Calculated results with some random noise added

c-BN, S–vacancy defect pair (S_N–V_B) | approximate HSE (remark: S_N–v_B(0) has rearranged away from the named sites) | (0/−) thermodynamic transition level above the valence band edge 2.81 eV
β-Si3N4 [P63/m], Si on N's site next to Si on N's site | approximate HSE (remark: Si_N–Si_N(-4) may not be converged; some electrons of Si_N–Si_N(-4) may be the host's own) | pairing energy ((Si_N-Si_N)′′′′ formed from Si_N′ + Si_N′ + 2 e⁻, energy released on pairing) 1.1 eV
HfO2 [Pca21], C on O's site next to Ti on Hf's site | approximate HSE | (2−/3−) thermodynamic transition level above the valence band edge 5.36 eV
low quartz (SiO2), Sn–F defect pair (Sn_Si–F_i) | approximate HSE (remark: Sn_Si–F_i can rearrange into a lower defect) | (0/−) thermodynamic transition level above the valence band edge 1.6 eV
zinc-blende GaAs [F-43m, #216], S–vacancy defect pair (S_As–V_Ga) | approximate HSE (remark: v_Ga can rearrange into a lower defect) | pairing energy ((S_As-V_Ga)^{×} formed from S_As^{•} + V_Ga′, energy released on pairing) 1.22 eV
zircon-type HfSiO4, F–vacancy defect pair (F_O–V_O) | approximate HSE (remark: the host may rearrange around F_O(-1)) | pairing energy ((F_O-V_O)′′ formed from F_O′ + V_O′, energy released on pairing) 0.45 eV
zinc-blende GaP [F-43m, #216], Cd–Zn defect pair (Cd_Ga–Zn_Ga) | approximate HSE | (0/−) thermodynamic transition level above the valence band edge 0.38 eV
m-ZrO2, N–Y defect pair (N_O–Y_Zr) | approximate HSE (remark: N_O–Y_Zr(+6) has rearranged away from the named sites; the host may rearrange around N_O–Y_Zr(+6); N_O–Y_Zr(+6) may not be converged; the host may rearrange around Y_Zr(+1)) | pairing energy ((N_O-Y_Zr)^{••••••} formed from N_O^{•••••} + Y_Zr^{•}, energy released on pairing) 1.16 eV